Estimates from a network trained on simulations for materials that may not exist (not first-principles results):

| crystal | space group | case | method | remark | result |
|---|---|---|---|---|---|
| amorphous Co39Fe37B21P3 | - | - | ML-DFT (r2SCAN) | a learned potential made the glass; the modulus is about 15% above a fully relaxed glass's | E-modulus 182 GPa |
| Pb3SF3Br | P21/c | (001) surface, from the bulk band edges | ML-hybrid DFT (HSE06) | - | ionization potential 6.6 eV |
| Pm-3m SrTiO3(100) on Ia-3 Y2O3(110) | - | - | ML-r2SCAN+rVV10 with HSE06 band edges | - | valence band step from the substrate to the film 0.5 eV |
| Mg[B(OH)₄]₂ | P1̄, triclinic | - | ML-r2SCAN and r2SCAN+rVV10 | - | static relative permittivity 5.3 |
| junction between GaP and InGaP (In fraction 0.9375) grown on GaP(001) | - | - | ML-HSE06 + spin-orbit coupling | this method failed a lab check | valence band step from the second layer to the first layer -0.4 eV |
| BaN2 | R3 | N migration by the vacancy mechanism, path: the easiest | ML-r2SCAN on a learned potential's paths | - | Em 1.0 eV |
| NaInTi2O6 | Pmc21 | - | ML-PBE0 | - | ion-clamped dielectric constant 4.8 |
| amorphous In–Te (21 at.% In and 79 at.% Te) | - | - | ML-DFT (r2SCAN) | a learned potential made the glass | static relative permittivity εr 32 |